Estimates for ideal, clean interfaces

Pt-ended delafossite-type PtCoO2 (0001)–Mg (0001) interface by ML-r²SCAN+rVV10 (remark: this method has passed no lab check, and failed one on pairs that react) → work of separation 4.44 J/m²
ScPt (111) on top of Bi2Se3 (0001) by ML-r²SCAN+rVV10 (remark: this method failed a lab check: work of separation) → work of separation 1.75 J/m²
P42/mnm CoGa3(100) on Fm-3m MgO(100) by ML-r²SCAN+rVV10 (remark: this method failed a lab check: work of separation) → work of separation 0.66 J/m²
Mo3Ga (110) on top of Nb (110) by ML-r²SCAN+rVV10 → work of separation 4.8 J/m²
ZrN (100) on top of In2O3 (100) by ML-r²SCAN+rVV10 (remark: this method failed a lab check: work of separation) → work of separation 2.01 J/m²
Na4OI2 (001) on top of TeO2 (101) by ML-r²SCAN+rVV10 → work of separation 0.43 J/m²
HfSi2 (021) on top of MgS (100) by ML-r²SCAN+rVV10 (remark: this method failed a lab check: work of separation) → work of separation 0.4 J/m²
Be (0001) on top of MgCN2 (11-20) by ML-r²SCAN+rVV10 (remark: this method failed a lab check: work of separation) → work of separation 0.61 J/m²
W(110) on BaWO4(001) (scheelite structure) by ML-r²SCAN+rVV10 (remark: this method failed a lab check: a work of adhesion's change between two substrates) → work of separation 1.2 J/m²
NdSe (100) on top of V8N (100) by ML-r²SCAN+rVV10 → work of separation 2.47 J/m²
Ni2Si (001) on top of Si2N2O (100) by ML-r²SCAN+rVV10 (remark: this method failed a lab check: work of separation) → work of separation 2.55 J/m²
V2C (110) on top of PdTe (10-10) by ML-r²SCAN+rVV10 → work of separation 3.48 J/m²
RbF (100) on top of ZnSe2 (100) by ML-r²SCAN+rVV10 → work of separation 0.2 J/m²
Os(0001) on LaInO3(100) (orthorhombic perovskite structure) by ML-r²SCAN+rVV10 (remark: this method failed a lab check: a work of adhesion's change between two substrates) → work of separation 2.03 J/m²
WC (10-10) on top of Ba2In2O5 (100) by ML-r²SCAN+rVV10 (remark: this method failed a lab check: work of separation) → work of separation 2.15 J/m²
R-3m KPrS2(10-14) on F-43m InAs(100) by ML-r²SCAN+rVV10 → work of separation 0.62 J/m²
VTc (111) on top of HfSe2 (0001) by ML-r²SCAN+rVV10 (remark: this method failed a lab check: work of separation) → work of separation 1.46 J/m²
Pm-3n Mo3Ga(110) on Fd-3m Lu2Ti2O7(110) by ML-r²SCAN+rVV10 (remark: this method failed a lab check: work of separation) → work of separation 1.71 J/m²
P-1 In4Sn3O12(01-1) on P63/mmc Sc2O2S(0001) by ML-r²SCAN+rVV10 → work of separation 1.97 J/m²
Fm-3m ErSb(100) on P42/mnm IrO2(100) by ML-r²SCAN+rVV10 → work of separation 2.79 J/m²
WSi2 (110) on top of MgAg (111) by ML-r²SCAN+rVV10 → work of separation 2.5 J/m²
NiB (111) on top of NaLuS2 (0001) by ML-r²SCAN+rVV10 (remark: this method failed a lab check: work of separation) → work of separation 0.55 J/m²
P6/mmm YSi2(10-11) on Fm-3m Cs2GeF6(111) by ML-r²SCAN+rVV10 (remark: this method failed a lab check: work of separation) → work of separation 0.26 J/m²
Pb(001) on YTaO4(010) (M′-fergusonite structure) by ML-r²SCAN+rVV10 (remark: this method failed a lab check: a work of adhesion's change between two substrates) → work of separation 0.4 J/m²